Values estimated by a neural network for real and hypothetical materials

Crystal; Space group; System; Functional; Lattice thermal conductivity κL [W/(m K)]
orthorhombic Na3Gd(PbO3)3; Ama2; at 300 K; ML-r2SCAN; 1.97
monoclinic Sr2Gd2O5; P2_1/c; at 300 K; ML-r2SCAN; 2.33
monoclinic CdLaScS4; P2/m; at 300 K; ML-r²SCAN+rVV10; 2.71
cubic Ba6ZrSnPb4Se13; Fm-3m; at 300 K; ML-r²SCAN+rVV10; 0.72
rhombohedral KScS2; R-3m; at 300 K; ML-r2SCAN; 5.9
monoclinic SrGaGeH; P2/m; at 300 K; ML-r2SCAN; 6.9
orthorhombic CoMn3F8; C222; at 300 K; ML-r²SCAN+U; 3.13
orthorhombic KCdF3; Pnma; at 300 K; ML-r²SCAN+rVV10; 1.20
CsScAgO6; Ama2; at 300 K; ML-r2SCAN; 1.86
Ac2Zr2O7; P-62c; at 300 K; ML-r2SCAN; 2.48
rhombohedral BaMgCdTe2Se; R3m; at 300 K; ML-r²SCAN+rVV10; 1.73
monoclinic RbLi2Al2(AcO3)3; P2/c; at 300 K; ML-r2SCAN; 1.75